Estimates, from a fitted model

ML-estimated formation enthalpy [eV/atom]
AgCuGaNa2O4: -1.43
Ce4K6Te9: -1.57
Nb6N5: -1.11
S2Tb: -1.97
P-3m1 Pr2SSe2: -2.33
ZnCsCl3: -1.88
RuCu2: 0.13
Zn0.95Cd0.05O: -1.77
VGaIr2: -0.45
HoSbS: -1.60
P4/nmm NdIO: -2.98
LiFeSe2O6: -1.37
Fe2Ir: -0.09
SnMgSrF8: -3.42
Mn2KO2: -1.77
CoAs2.8032Al0.1168: -0.27